* Sc$_{6}$Ga$_{2}$Al in Immm, No. 71: ML-r2SCAN meta-GGA states at Fermi level with spin-orbit coupling 0.65 per eV per atom
* SrNi2Ga2 in Fddd: ML-r2SCAN meta-GGA states at Fermi level with spin-orbit coupling 0.569 per eV per atom
* V$_{3}$Hg$_{7}$Te$_{7}$S$_{4}$ in Cm, No. 8: ML-r2SCAN meta-GGA states at Fermi level with spin-orbit coupling 0.178 per eV per atom
* Sr$_{2}$ZnReO$_{6}$ in I4/m, No. 87: ML-r2SCAN meta-GGA states at Fermi level with spin-orbit coupling 0.308 per eV per atom